Surrogate-model predictions

SrSi6N8(100) (Imm2)/SrCaSi(100) (Pnma) stack
functional: estimated r²SCAN+rVV10
interface separation energy: 2.03 J/m2

magnesium(0001)/Pt-ended delafossite-structured PtCoO2(0001) interface
functional: estimated r²SCAN+rVV10
remark: this method has passed no lab check, and failed one on pairs that react
work of interfacial separation per unit area: 4.44 J/m2

niobium diantimonide (20-1) (C2/m)/YPt2(110) (Fd-3m) stack
functional: estimated r²SCAN+rVV10
interface separation energy: 2.41 J/m2

P6/mmm YbSi2(11-20) on Pm-3m LuPd(110)
functional: estimated r²SCAN+rVV10
interface separation energy: 2.01 J/m2

Pnma Pt3Ge2(100) on P2/c YTaO4(010)
functional: estimated r²SCAN+rVV10
remark: this method failed a lab check: work of separation
interface separation energy: 0.87 J/m2

titanium nitride (001)/orthorhombic perovskite-structured lanthanum gallate (010) interface
functional: estimated r²SCAN+rVV10
remark: this method failed a lab check: a work of adhesion's change between two substrates
work of interfacial separation per unit area: 2.96 J/m2

Nb2B3(010) (Cmcm)/Sr2Nb5O9(001) (P4/mmm) stack
functional: estimated r²SCAN+rVV10
interface separation energy: 2.14 J/m2

barium indate (100) (Ima2)/lithium orthotantalate (001) (C2/c) stack
functional: estimated r²SCAN+rVV10
interface separation energy: 1.77 J/m2

Al(001) on V2O5(001) (shcherbinaite structure)
functional: estimated r²SCAN+rVV10
remark: this method failed a lab check: a work of adhesion's change between two substrates
work of interfacial separation per unit area: 2.21 J/m2

I4/mcm Mo5Ge3(110) on Fm-3m Pd(110)
functional: estimated r²SCAN+rVV10
interface separation energy: 4.06 J/m2

P63/mmc Ru(0001) on P3121 GaPO4(0001)
functional: estimated r²SCAN+rVV10
remark: this method failed a lab check: work of separation
interface separation energy: 2.22 J/m2

I4/mcm Ta2B(001) on Pnma SrRuO3(010)
functional: estimated r²SCAN+rVV10
interface separation energy: 6.21 J/m2